ML-r²SCAN and r²SCAN+rVV10 gives alpha-niobium oxide phosphate an electronic permittivity of 3.84.
ML-r²SCANh gives barium aluminum oxide (space group No. 33) an electronic permittivity of 2.82.
ML-r2SCAN predicts that HgB$_{2}$O$_{4}$ (space group No. 227) has an electronic permittivity by r2SCAN of 4.24.
ML-HSE06 predicts that BeIn7Rh7F30 (space group P21) has an electronic permittivity of 3.51.
ML-r²SCAN and r²SCAN+rVV10 predicts that Cs$_{4}$Na$_{2}$Te$_{3}$ (space group No. 4) has an electronic permittivity of 3.91.
ML-r²SCANh gives strontium tantalum oxynitride (space group No. 26) an electronic permittivity of 5.67.
ML-HSE06 predicts that HfMg$_{4}$PbO$_{8}$ (space group No. 91) has an electronic permittivity of 3.45.
ML-r2SCAN gives Rb$_{15}$HfTl$_{3}$F$_{22}$ (space group No. 43) an electronic permittivity of 2.18.
ML-r2SCAN predicts that Fr$_{3}$(TeO$_{3}$)I (space group No. 143) has an electronic permittivity by r2SCAN of 2.82.
ML-HSE06 predicts that Pb6LaO7Cl (space group C2/c) has an electronic permittivity of 4.86.
ML-r2SCAN predicts that pentalithium gallate (space group No. 4) has an electronic permittivity of 2.86.
ML-HSE06 predicts that Ca$_{3}$Al$_{8}$IrO$_{16}$ (space group No. 4) has an electronic permittivity of 3.02.
ML-HSE06 gives CsTmMgS3 (space group Cmcm) an electronic permittivity of 4.05.
ML-r2SCAN predicts that SrCaY4Pt2O12 (space group C2/c) has an electronic permittivity by r2SCAN of 4.61.
ML-r2SCAN gives La2HgO4 (space group Pnma) an electronic permittivity by r2SCAN of 4.21.
ML-r2SCAN predicts that Ba$_{3}$Nb$_{2}$O$_{8}$ (space group No. 15) has an electronic permittivity of 3.46.